(0 1 0)-oriented orthorhombic TaFeNa6 surface (Imm2) by ML-RPBE => adsorption energy of atomic sulfur at the GGA-RPBE level -2.0 eV
(11-20)-oriented rhombohedral CdGaSbTe surface (R3m) by an ML model of the study of adsorption in HSE06+D4 (starting from r²SCAN's structures) => adsorption energy E_ads of CO calculated using HSE06 with the D4 dispersion correction -0.4 eV
(0 1 1)-oriented orthorhombic Ca3Cu3Ga8 surface (Immm) by an ML model of the study of adsorption in HSE06+D4 (starting from r²SCAN's structures) => adsorption energy E_ads of CO calculated using HSE06 with the D4 dispersion correction -0.9 eV
(0 1 1)-oriented triclinic PdIr47Ge6 surface (P1) by ML-RPBE => adsorption energy of atomic hydrogen at the GGA-RPBE level -0.5 eV
(1 0 -1)-oriented monoclinic MgFe4SiNiPt8 surface (C2/c) by ML-RPBE => adsorption energy of atomic nitrogen at the GGA-RPBE level 0.3 eV
(0 0 1)-oriented monoclinic CuAu3GaAl surface (P2_1/m) by an ML model of the study of adsorption in HSE06+D4 (starting from r²SCAN's structures) => adsorption energy E_ads of CO calculated using HSE06 with the D4 dispersion correction -0.4 eV
(1 1 0)-oriented tetragonal Zr3Al2PdO5 surface (I-42m) by an ML model of the study of adsorption in HSE06 (starting from r²SCAN's structures) => ΔE_H* (HSE06) -0.8 eV
(1 1 -2)-oriented monoclinic HfRe2N surface (C2/m) by ML-BEEF-vdW, on RPBE's structures => O adsorption energy (BEEF-vdW) -1.8 eV